Estimates for ideal, clean interfaces

According to ML-predicted r2SCAN+rVV10, a hexagonal Ta5N6(0001)/hexagonal MoTe2(0001) stack (remark: this method failed a lab check: work of separation) has a work of separation of 1.29 J/m².
According to ML-predicted r2SCAN+rVV10, a trigonal PtSe2(0001)/orthorhombic V2B3(111) stack has a work of separation of 1.02 J/m².
According to ML-predicted r2SCAN+rVV10, a tetragonal Ti2N(110)/cubic BAs(111)B stack (remark: this method failed a lab check: work of separation) has a work of separation of 3.85 J/m².
According to ML-predicted r2SCAN+rVV10, a cubic HoTl(100)/cubic Ca2Ta2O7(100) stack (remark: this method failed a lab check: work of separation) has a work of separation of 2.58 J/m².
At the ML-predicted r2SCAN+rVV10 level, a hexagonal Zr3Al3C5(0001)/hexagonal PbI2(0001) [4H polytype] stack (remark: this method failed a lab check: work of separation) shows a work of separation of 0.45 J/m².
According to ML-predicted r2SCAN+rVV10, an orthorhombic ZrSi2(021)/TiSi2(111) (Fddd) stack has a work of separation of 2.2 J/m².
According to ML-predicted r2SCAN+rVV10, a Ni(111)/HfGeO4(001) stack (remark: this method failed a lab check: a work of adhesion's change between two substrates) has a work of separation of 1.31 J/m².
At the ML-predicted r2SCAN+rVV10 level, a tetragonal NbP(001)/rhombohedral GeTe(11-20) stack (remark: this method failed a lab check: work of separation) shows a work of separation of 2.63 J/m².
According to ML-predicted r2SCAN+rVV10, an orthorhombic YSi(111)/cubic VTc(100) stack has a work of separation of 4.35 J/m².
According to ML-predicted r2SCAN+rVV10, a cubic LaPd3(111)/cubic YAg(110) stack has a work of separation of 2.59 J/m².
At the ML-predicted r2SCAN+rVV10 level, Ta(110) on Al2SiO5(001) (andalusite structure) (remark: this method failed a lab check: a work of adhesion's change between two substrates) shows a work of separation of 1.61 J/m².
According to ML-predicted r2SCAN+rVV10, a cubic Yb(111)/tetragonal SnO2(100) stack (remark: this method failed a lab check: work of separation) has a work of separation of 2.92 J/m².
According to ML-predicted r2SCAN+rVV10, a tetragonal AgLaOS(001)/cubic CsPbCl3(100) stack has a work of separation of 0.85 J/m².
According to ML-predicted r2SCAN+rVV10, an orthorhombic Pd3B(110)/hexagonal BaNiO3(11-20) stack (remark: this method failed a lab check: work of separation) has a work of separation of 2.03 J/m².
At the ML-predicted r2SCAN+rVV10 level, a Pb(001)/Li2SiO3(100) stack (remark: this method failed a lab check: a work of adhesion's change between two substrates) shows a work of separation of 0.27 J/m².
According to ML-predicted r2SCAN+rVV10, a cubic TiIr3(100)/hexagonal Hf5Si3(10-10) stack has a work of separation of 6.04 J/m².
According to ML-predicted r2SCAN+rVV10, Pm-3m Pd3Sn(100) on Pmmn Cu3Al(021) has a work of separation of 3.36 J/m².
According to ML-predicted r2SCAN+rVV10, a Ni(001)/VN(110) stack (remark: this method has passed no lab check, and failed one on pairs that react) has a work of separation of 4.34 J/m².
At the ML-predicted r2SCAN+rVV10 level, a tetragonal Ti3Ge(110)/rhombohedral Ge4As2Te7(0001) stack (remark: this method failed a lab check: work of separation) shows a work of separation of 1.75 J/m².
According to ML-predicted r2SCAN+rVV10, a cubic BeSe(110)/tetragonal Ba2OTe(001) stack has a work of separation of 0.32 J/m².
According to ML-predicted r2SCAN+rVV10, a hexagonal Ti(10-10)/cubic Cr3Si(100) stack has a work of separation of 5.09 J/m².
At the ML-predicted r2SCAN+rVV10 level, R-3m GaGeTe(0001) on P63/mmc InSe(0001) shows a work of separation of 0.26 J/m².
According to ML-predicted r2SCAN+rVV10, an orthorhombic PtSi(100)/trigonal Ge2As2Te5(0001) stack (remark: this method failed a lab check: work of separation) has a work of separation of 0.81 J/m².
According to ML-predicted r2SCAN+rVV10, a monoclinic HfSe3(001)/cubic Ho2O3(110) stack has a work of separation of 0.49 J/m².
At the ML-predicted r2SCAN+rVV10 level, F-43m NiMnSb(110) on R3m BaTiO3(11-20) (remark: this method failed a lab check: work of separation) shows a work of separation of 1.79 J/m².
According to ML-predicted r2SCAN+rVV10, a rhombohedral RbErS2(10-14)/tetragonal AlGaAs2(100) [zincblende (110)] stack has a work of separation of 0.7 J/m².
At the ML-predicted r2SCAN+rVV10 level, a Cu(111)/Sb2O3(100) stack (remark: this method failed a lab check: a work of adhesion's change between two substrates) shows a work of separation of 0.49 J/m².
According to ML-predicted r2SCAN+rVV10, a tetragonal Pt2Si(100)/orthorhombic CoB(210) stack has a work of separation of 3.24 J/m².
According to ML-predicted r2SCAN+rVV10, P6/mmm FeSn(10-10) on R-3m TlSbTe2(0001) (remark: this method failed a lab check: work of separation) has a work of separation of 0.67 J/m².
According to ML-predicted r2SCAN+rVV10, an orthorhombic BaAg2(011)/cubic Ni3Si(100) stack has a work of separation of 2.39 J/m².
At the ML-predicted r2SCAN+rVV10 level, an orthorhombic WP2(021)/monoclinic As2Te3(100) stack (remark: this method failed a lab check: work of separation) shows a work of separation of 0.35 J/m².
At the ML-predicted r2SCAN+rVV10 level, a cubic Ni(100)/hexagonal Sc5Ge3(10-10) stack shows a work of separation of 4.07 J/m².